1. ordered Y2Ta3Ga6Si0.5Ge0.5Ru (#107): ML-r2SCAN shear modulus 74 GPa
2. AgCuSnF6 (#102): ML-r2SCAN shear modulus 12.0 GPa
3. Ni3Co2As (#123): ML-r2SCAN shear modulus 72 GPa
4. CaSn3Ge2Te3Se3 (#160): ML-r²SCAN+rVV10 shear modulus 25.1 GPa
5. NiCoGe (P3m1): ML-r2SCAN shear modulus 63 GPa
6. SrCaMgF6 (#11): ML-r²SCAN+rVV10 shear modulus 37.5 GPa
7. Cu6Ni3MoPt (#107): ML-r2SCAN shear modulus 71 GPa
8. PoCl3F (#12): ML-r²SCAN+rVV10 shear modulus 9.1 GPa
9. CuAs2 (#96): ML-r2SCAN shear modulus 36.9 GPa
10. MnIr2 (#11): ML-r2SCAN shear modulus 142 GPa
11. Mg4Au4Sb (#139): ML-r2SCAN shear modulus 20.3 GPa
12. CsNH2SO3 (cesium sulfamate) (#62): ML-r2SCAN shear modulus 8.3 GPa